Surrogate-model predictions for real and hypothetical materials

[ML-DFT-HSE06] trigonal Rb4BaCr3O12 (P-3): predicted VBM–CBM gap = 4.42 eV
[ML-DFT-HSE06] Sr11HgTa8O32 (P2): predicted VBM–CBM gap = 4.05 eV
[ML-DFT-HSE06] trigonal FeOs2O8 (P-3): predicted VBM–CBM gap = 0.06 eV
[ML-DFT-HSE06] Co10Sn3O16 (R-3m): predicted VBM–CBM gap = 2.28 eV
[ML-DFT-HSE06] BaRaCu4O8 (Cmmm): predicted VBM–CBM gap = 2.65 eV
[ML-DFT-HSE06] tetragonal Rb2(OH)I (P4mm): predicted VBM–CBM gap = 4.64 eV
[ML-DFT-HSE06] monoclinic Sr2CaRhS6 (P21/c): predicted VBM–CBM gap = 0.85 eV
[ML-DFT-HSE06] NbVO5 (C2): predicted VBM–CBM gap = 3.31 eV
[ML-GW (G₀W₀@r²SCAN)] Sn3Te2S2 (C2/m): predicted VBM–CBM gap = 0.85 eV
[ML-DFT-HSE06] triclinic Na4Co2VReN7 (P-1): predicted VBM–CBM gap = 1.50 eV
[ML-GW (G₀W₀@r²SCAN)] monoclinic In2Fe16Sn2Se39 (C2/m): predicted VBM–CBM gap = 0.43 eV
[ML-DFT-HSE06] orthorhombic BaMoS4 (Pnma): predicted VBM–CBM gap = 2.05 eV
[ML-GW (G₀W₀@r²SCAN)] tetragonal CuTe3Sb2Se2 (P-4m2): predicted VBM–CBM gap = 0.22 eV
[ML-DFT-HSE06] tetragonal LiCuZnGeP4 (I-4): predicted VBM–CBM gap = 1.60 eV
[ML-DFT-HSE06] Dy2B2O5Cl2 (Pbam) (remark: 4f levels left out): predicted VBM–CBM gap = 6.50 eV
[ML-DFT-HSE06] orthorhombic NiMoSe2Cl2 (Pbca): predicted VBM–CBM gap = 1.50 eV